# Output of a DFT surrogate for materials that may not exist (not simulated directly)

Within ML-r2SCAN+rVV10, a (20-21)-oriented surface of RbNa7Br2 in P-3 is found to have a surface energy of 0.2 J/m2.
Within ML-r2SCAN+rVV10 with HSE06 band edges, a film of Ti2AlC(0001) [P63/mmc] on K2PtCl6(111) [Fm-3m] (remark: this method failed a lab check) is found to have an electron barrier of 0.5 eV.
amorphous ZnO-SnO2-La2O3 (molar ratio 72:20.4:7.5) was studied in ML-r2SCAN+rVV10 (remark: a learned potential made the glass), where its density equals 6.0 g/cm³.
Within ML-r2SCAN, the (100) surface of Y3RuO7 in C2221 is found to have an ionization energy of 4.4 eV.
Within ML-r2SCAN, Ge2SeS in Pmc21 is found to have an electronic permittivity of 12.
Within ML-r2SCAN, Ni2In3 on CdS(0001) is found to have an interface energy of 0.5 J/m².
CaSr2Sb2 in P-3m1 was studied in ML-r2SCAN+rVV10, where its predicted band gap equals 1.0 eV.
amorphous Zn52Mg24Ga17In7 oxide was studied in ML-r2SCAN+rVV10 (remark: a learned potential made the glass), where its Young's modulus equals 101 GPa.